Estimates from a network trained on simulations for known or invented materials (not first-principles results).

amorphous Sb43As13Te31S13 | ML-r2SCAN+rVV10 (remark: a learned potential made the glass) | density ρ: 5.52 g/cm3
Cs2In3Ag5Sn5Br18Cl12 (space group Cm, monoclinic) | ML-r2SCAN+U+rVV10 | hole effective mass m_h*: 2.22 m_e
Cu5Au3Si (copper gold silicide) (space group P6_3/mcm, hexagonal), (11-21) slab | ML-r2SCAN | surface energy σ: 1.16 J/m^2
monolayer HfSe2 on Ru(10-11) | ML-r2SCAN+rVV10 with HSE06 band edges (remark: this method failed a lab check) | electron barrier height: 0.29 eV
single-layer MoS2 on a V(110) electrode | ML-r2SCAN+rVV10 with HSE06 band edges (remark: this method failed a lab check) | electron barrier height: 0.90 eV
single-layer MoS2 on a TaC(100) electrode | ML-r2SCAN+rVV10 | work of adhesion W_adh for rigid separation: 0.79 J/m^2
Nb3Ni7Se2 (niobium nickel selenide) (space group P-4m2, tetragonal) | ML-r2SCAN | estimated band-gap energy: 0.00 eV
single-layer BiOBr on a Re(0001) electrode | ML-r2SCAN+rVV10 | work of adhesion W_adh for rigid separation: 0.57 J/m^2
intermetallic HfNi2Pt3 (space group Cmmm, orthorhombic), (130) slab | ML-r2SCAN | E_vac − E_F: 4.60 eV
single-layer GaSe on a MoSi2(110) electrode | ML-r2SCAN+rVV10 | work of adhesion W_adh for rigid separation: 0.56 J/m^2
CdZn3Se4 (cadmium zinc selenide) (space group P-43m, cubic), Se vacancy defect, under the most favorable growth conditions for the defect | ML-r2SCAN with HSE06 band edges (remark: further charges may be stable) | energy of defect formation with the Fermi level at the gap centre: 1.65 eV
HfNbO4 (hafnium niobium oxide) (space group P2_1, monoclinic) | ML-r2SCAN | compression modulus: 221 GPa